According to ML-r²SCAN+rVV10, a (010)-oriented triclinic C15H10BrClO3S surface [P-1] has an ionization potential of 5.66 eV.
At the ML-r²SCAN level, the (11-20) surface of Ca4TeSe3 [R3m] shows an ionization potential of 5.18 eV.
According to ML-r²SCAN+rVV10, the (102) surface of CdIn2SnN4 [I-42m] has an ionization potential of 5.30 eV.
According to ML-r²SCAN+U, the (012) surface of WO3 [Pnma] has an ionization potential of 8.67 eV.
At the ML-r²SCAN level, the (110) surface of Ca3V2O8 [Cmce] shows an ionization potential of 6.40 eV.
According to ML-r²SCAN+rVV10, a (131)-oriented monoclinic bismuth gold scandium oxide BiAuSc2O6 surface [C2/m] has an ionization potential of 5.97 eV.
According to ML-r²SCAN+rVV10, a (011)-oriented orthorhombic strontium mercury oxide Sr3HgO4 surface [Pmmn] has an ionization potential of 3.95 eV.
According to ML-r²SCAN, a (11-23)-oriented rhombohedral LaAlSi2S6 surface [R3] has an ionization potential of 5.84 eV.